Estimates from a network trained on simulations for possibly hypothetical materials:

With ML-HSE06 + SOC, we obtain for the In₀.₂₅Ga₀.₇₅As₀.₁₈₇₅Sb₀.₈₁₂₅/MgSe heterojunction on a (001) GaSb substrate (remark: this method failed a lab check) a VBO (In₀.₂₅Ga₀.₇₅As₀.₁₈₇₅Sb₀.₈₁₂₅ relative to MgSe) of 2.24 eV.
Calculations on In0.4375Ga0.5625As/In0.375Ga0.625As0.3125P0.6875 on GaAs(001) with ML-HSE06 + SOC (remark: this method failed a lab check) yield a VBO (In₀.₄₃₇₅Ga₀.₅₆₂₅As relative to In₀.₃₇₅Ga₀.₆₂₅As₀.₃₁₂₅P₀.₆₈₇₅) of 0.43 eV.